Machine-learning estimates, not calculations

When Ru₂Si(100) (Pnma) with a Li(110) (Im3̄m) overlayer is calculated with estimated r2SCAN+rVV10, the work of separation per unit area is 2.84 J/m2.
We ran estimated r2SCAN+rVV10 on I4/mmm WSi2(001) on Fm-3m K2O(110) (remark: this method failed a lab check: work of separation) and found that its work of separation per unit area is 2 J/m2.
When PdCoO₂(0001) (R3̄m) with an Y₅Si₃(0001) (P6₃/mcm) overlayer is calculated with estimated r2SCAN+rVV10, the work of separation per unit area is 4.96 J/m2.
When Sc₂O₃(100) (Ia3̄) with a KCl(100) (Fm3̄m) overlayer is calculated with estimated r2SCAN+rVV10, the work of separation per unit area is 0.85 J/m2.
We ran estimated r2SCAN+rVV10 on GeSe(001) (Pnma) with a Ti₂InN(0001) (P6₃/mmc) overlayer (remark: this method failed a lab check: work of separation) and found that its work of separation per unit area is 2.88 J/m2.
We ran estimated r2SCAN+rVV10 on AlP(100) (F4̄3m) with a GaP(100) (F4̄3m) overlayer and found that its work of separation per unit area is 2.38 J/m2.
We ran estimated r2SCAN+rVV10 on I4/mmm Mn2Au(001) on P63/mmc PtSn(10-11) and found that its work of separation per unit area is 3.13 J/m2.
When Cr₃C(010) (Pnma) with an AuSn(0001) (P6₃/mmc) overlayer is calculated with estimated r2SCAN+rVV10, the work of separation per unit area is 3.58 J/m2.
When ZrRh₃(111) (Pm3̄m) with a RuB₂(001) (Pmmn) overlayer is calculated with estimated r2SCAN+rVV10, the work of separation per unit area is 4.44 J/m2.
We ran estimated r2SCAN+rVV10 on Tm(0001) (P6₃/mmc) with an AuSn₄(010) (Ccce) overlayer and found that its work of separation per unit area is 2.74 J/m2.
We ran estimated r2SCAN+rVV10 on Cu₂ZnGeTe₄(001) (I4̄) with a KMgF₃(100) (Pm3̄m) overlayer and found that its work of separation per unit area is 0.37 J/m2.
We ran estimated r2SCAN+rVV10 on MgBe₂N₂(101̄1) (P3̄m1) with a TlInSe₂(211) (I4/mcm) overlayer and found that its work of separation per unit area is 0.45 J/m2.
When TiSe₂(0001) (P3̄m1) with a ZrNi₃(101̄1) (P6₃/mmc) overlayer is calculated with estimated r2SCAN+rVV10, the work of separation per unit area is 2.01 J/m2.
We ran estimated r2SCAN+rVV10 on Sr(001)/V-terminated V₃Si(001) (remark: this method has passed no lab check, and failed one on pairs that react) and found that its interface separation energy is 1.77 J/m2.
When MoO₂(100) (P4₂/mnm) with a WC(101̄0) (P6̄m2) overlayer is calculated with estimated r2SCAN+rVV10, the work of separation per unit area is 1.49 J/m2.
We ran estimated r2SCAN+rVV10 on R-3m Ba2NF(10-14) on P-3m1 BaMg2As2(0001) and found that its work of separation per unit area is 1.04 J/m2.
When As₂S₃(010) (P2₁/c) with a TmIn₃(111) (Pm3̄m) overlayer is calculated with estimated r2SCAN+rVV10 (remark: this method failed a lab check: work of separation), the work of separation per unit area is 0.76 J/m2.
When CuPd(110)/Ti-terminated Ti₂SnC(0001) is calculated with estimated r2SCAN+rVV10 (remark: this method has passed no lab check, and failed one on pairs that react), the interface separation energy is 4.64 J/m2.
We ran estimated r2SCAN+rVV10 on ZnS(100) (F4̄3m) with a Gd₃NbO₇(010) (Cmcm) overlayer and found that its work of separation per unit area is 1.02 J/m2.
We ran estimated r2SCAN+rVV10 on SrO₂(001) (I4/mmm) with a LuS(100) (Fm3̄m) overlayer (remark: this method failed a lab check: work of separation) and found that its work of separation per unit area is 2.93 J/m2.
We ran estimated r2SCAN+rVV10 on CaF₂(111) (Fm3̄m) with an InTe(111) (Fm3̄m) overlayer (remark: this method failed a lab check: work of separation) and found that its work of separation per unit area is 0.25 J/m2.
When Nd₂O₃(0001) (P3̄m1) with a BeS(110) (F4̄3m) overlayer is calculated with estimated r2SCAN+rVV10, the work of separation per unit area is 1.15 J/m2.
When Zr₃Si(100) (P4₂/n) with a ScGe(010) (Cmcm) overlayer is calculated with estimated r2SCAN+rVV10, the work of separation per unit area is 2.65 J/m2.
When Mo₃Si(110) (Pm3̄n) with a TiSb₂(110) (I4/mcm) overlayer is calculated with estimated r2SCAN+rVV10, the work of separation per unit area is 3.54 J/m2.
When NaH(100) (Fm3̄m) with a HgIn(011̄2) (R3̄m) overlayer is calculated with estimated r2SCAN+rVV10 (remark: this method failed a lab check: work of separation), the work of separation per unit area is 0.46 J/m2.
We ran estimated r2SCAN+rVV10 on Cu₂CdSiSe₄(010) (Pmn2₁) with a Th₃N₄(0001) (R3̄m) overlayer and found that its work of separation per unit area is 0.97 J/m2.
We ran estimated r2SCAN+rVV10 on Al₄C₃(0001) (R3̄m) with a GaN(110) (F4̄3m) overlayer and found that its work of separation per unit area is 1.59 J/m2.
We ran estimated r2SCAN+rVV10 on Pm-3m PrCd(110) on P-3m1 PtSe2(0001) and found that its work of separation per unit area is 1.53 J/m2.
When LiBr(110) (Fm3̄m) with a ScPt(110) (Pm3̄m) overlayer is calculated with estimated r2SCAN+rVV10 (remark: this method failed a lab check: work of separation), the work of separation per unit area is 0.58 J/m2.
When Cu₃Sn(100) (Pmmn) with a Nb₃Au(110) (Pm3̄n) overlayer is calculated with estimated r2SCAN+rVV10, the work of separation per unit area is 3.53 J/m2.
We ran estimated r2SCAN+rVV10 on TiSb₂(101) (I4/mcm) with a Ti₂InN(0001) (P6₃/mmc) overlayer and found that its work of separation per unit area is 3.45 J/m2.
When Fd-3m LaRh2(111) on Pnma BaCO3(001) is calculated with estimated r2SCAN+rVV10 (remark: this method failed a lab check: work of separation), the work of separation per unit area is 1.2 J/m2.